Estimates, from a fitted model

# ML-estimated direct gap [eV]; ML-estimated highest phonon frequency [cm⁻¹]; ML-estimated Debye θ [K]
Ga4Te3Pb (I4/mcm) | 0.84 210 180
CrSiS3 | 2.24 640 340
SrTmZnSe3 | 2.76 220 220
C4S2IN2Cl | 3.04 2000 170
AsH9KC3F3 | 6.33 2800 230
Na2PdN2 | 1.83 850 360
KN2.25O0.75 | 4.72 2000 260
TeSeSBr2N2 | 2.18 1100 140
Cu6W3Se4O20 | 2.14 920 280
Mo0.95V0.05S2 | 1.58 470 310
Ce2Hf3N6 | 1.51 690 410
V3N5 | 1.12 880 630
Cd3O2I2 | 2.78 490 160
DyMn2Se5 | 0.85 230 230
ScH3 | 1.67 1600 710
Pb4SeS3 | 0.74 79 180